Surrogate-model predictions

With surrogate r2SCAN meta-GGA, we obtain for iron diffusing interstitially in hafnium oxide (P21/c, no. 14) (monoclinic, neutral) a migration barrier of 2.31 eV.